## tetragonal Zn4PS2Br(110) surface (space group I-42m)
ML-r2SCAN+D4 results
γ_surf: 0.5 J/m2

## hexagonal La3CuGeSe7 (space group P63), nitrogen substitutional on selenium
ML-DD-RSH-CAM results
remark: further charges may be stable
(0/-) acceptor level above the valence band: 0.8 eV

## largely disordered Ta3Cu/ZrO2 interface
ML-DFT (r2SCAN) results
remark: a learned potential made the glass; this method failed a lab check
effective work function: 3.8 eV

## Ge10H7BrN2O2 (space group P-1)
ML-r2SCAN+rVV10 results
ΔH_f: -0.3 eV per atom